All results below come from a machine-learned surrogate that estimates what the named method would give; none is a calculation or measurement. Some random noise has been added.

Result for zinc at the silicon position paired with antimony at the silicon position in zinc-blende Si0.5Ge0.5 (compositionally ordered alloy), ML-estimated HSE06 hybrid DFT level, binding energy (positive if they attract) (between neutral defects): 2.1 eV.
ML-estimated HSE06 hybrid DFT vacancy-dopant cluster binding energy (amount by which the neutral cluster lies below all its isolated neutral parts) for the vacancy-centred AlSn3V cluster in diamond cubic Si (Fd-3m): 3.9 eV.
ML-estimated HSE06 hybrid DFT puts the association energy for neutral pair from neutral constituents (energy released on pairing) for Ge-site Nb adjacent to Si-site Bi in zinc blende Si0.5Ge0.5 (an ordered alloy) at 1.1 eV.
For reference, the ML-estimated HSE06 hybrid DFT pairing energy for neutral pair from neutral constituents (energy released on pairing) for the gold–aluminum complex (Au_i–Al_Si) in zinc-blende Si0.5Ge0.5 (F-43m, #216, ordered alloy) is 1.09 eV.
Here the binding energy (positive if they attract) (between neutral defects) for a substitutional Be impurity neighboring a substitutional Cr impurity in diamond cubic silicon is given by ML-estimated HSE06 hybrid DFT as about 0.7 eV.
With the ML-estimated HSE06 hybrid DFT functional, the interstitial binding energy (relative to the existing neutral cluster and a distant neutral interstitial, positive if bound) for an interstitial N atom attached to the vacancy-centred SnV cluster in elemental silicon-I works out to 3.1 eV.
For the fluorine–ruthenium complex (F_{Ge}–Ru_{i}) in germanium, ML-estimated HSE06 hybrid DFT gives the binding energy (positive if they attract) (between neutral defects) as 2.4 eV.
For an Ag–Cl defect pair (Ag_i–Cl_i) in Si, ML-estimated HSE06 hybrid DFT gives the complex binding energy (neutral defects, energy released on pairing) as 1.01 eV.
For Sb on Si's site next to Se on Si's site in diamond cubic Si (Fd-3m), the association energy (isolated defects minus complex) for neutral defects expected from ML-estimated HSE06 hybrid DFT is about 0.0 eV.
